Surrogate-model predictions

When a CsPbCl3(110) [Pm-3m]/CuInS2(110) [I-42d] junction is calculated with ML-predicted r2SCAN+rVV10, the work of separation per unit area is 0.41 J m⁻².

When a SrZrN2(10-14) [R-3m]/RbBr(100) [Fm-3m] junction is calculated with ML-predicted r2SCAN+rVV10, the work of separation per unit area is 0.38 J m⁻².